Machine-learning estimates, not calculations

Q: What does ML-predicted HSE06 give for the nearest-neighbour configuration of one As atom in place of a host In atom and the Cd_In substitutional defect in zinc-blende InP (remark: shallow levels aren't counted)?
A: The energy of the 0/-1 transition above the valence band top is 1.18 eV.

Q: What does ML-estimated HSE06 give for the Fe_Zn-V_Zn complex in wurtzite ZnO (P63mc)?
A: The binding energy (positive if they attract) (between neutral defects) is 2.18 eV.

Q: What does estimated HSE06 give for a C_Hf substitution paired with a P_O substitution in baddeleyite-type HfO2 (remark: shallow levels aren't counted)?
A: The thermodynamic charge transition level (+7/+5) from the valence band is 0.96 eV.

Task: estimate the ML-estimated HSE06 result for the P_La-Sr_La pair in hexagonal La2O3 (P-3m1).
Answer: binding energy for E_F pinned at the conduction band's bottom -0.2 eV